Machine-learning estimates for known or invented materials (not first-principles results)

Calculations on K2NaGaAs2 (Ibam) with ML-r2SCAN+rVV10 yield a band gap pressure coefficient of 144 meV/GPa. Calculations on tetragonal SrMg<sub>2</sub>V<sub>2</sub>O<sub>8</sub> (#142) with ML-r²SCAN yield an effective electron mass in the c direction of 8.6 m_e. With ML-r²SCAN, we obtain for Cr6Ir2N (Pm) a lowest plasmon excitation energy of 12.8 eV. Calculations on Rb2VO(P2O7) (P4bm) with ML-r2SCAN+U and HSE06 yield a max. thickness-mode k² of 3.25 %. With ML-r²SCAN, we obtain for monoclinic HgBe<sub>7</sub>Te<sub>8</sub> (#6) a Debye temperature (Θ<sub>D</sub>) of 283 K. Calculations on triclinic Cr<sub>2</sub>ZnSi<sub>2</sub> (#2) with ML-r²SCAN yield an imaginary dielectric function ε<sub>2</sub> (interband only) at 5 eV of 14.6. Calculations on monoclinic SrVHTeO<sub>6</sub> (#14) with ML-r2SCAN+U yield a VB1–VB2 splitting in the spin channel of the VBM of 0.001 eV. Calculations on rhombohedral CdAl<sub>4</sub>As<sub>4</sub>S (#160) (at 300 K) with ML-r²SCAN yield a phonon thermal diffusivity of 13.0 mm²/s.